Machine-learning estimates, not calculations

compound  method  remark  work of separation [J/m²]
TiGe2(001) deposited on Ti2O3(0001)  ML-predicted r²SCAN+rVV10  -  2.46
K3Bi(0001) deposited on SnS2(0001)  ML-predicted r²SCAN+rVV10  -  0.58
P4/nmm PrSF(001) on Fm-3m SrS(100)  ML-predicted r²SCAN+rVV10  -  0.38
ThRh3(110) deposited on Ti5Si3(10-10)  ML-predicted r²SCAN+rVV10  -  5.39
Ti3O(10-10) deposited on PbSb2O6(11-20)  ML-predicted r²SCAN+rVV10  this method failed a lab check: work of separation  4.68
Fm-3m YH2(110) on F-43m ZnS(100)  ML-predicted r²SCAN+rVV10  this method failed a lab check: work of separation  1.85
Rh2S3(100) deposited on cubic CdSe(100)  ML-predicted r²SCAN+rVV10  -  1
NiSb2(101) deposited on Ta5B6(010)  ML-predicted r²SCAN+rVV10  -  2.81
Cr2AlC(10-10) deposited on TiO(20-1)  ML-predicted r²SCAN+rVV10  -  1.74
P63/mmc V2AlC(0001) on Fd-3m YRh2(110)  ML-predicted r²SCAN+rVV10  -  4.5
Ta3Al2C(110) deposited on Mo3Al2C(100)  ML-predicted r²SCAN+rVV10  -  4.76
MnPt(001) deposited on HfN(100)  ML-predicted r²SCAN+rVV10  -  2.66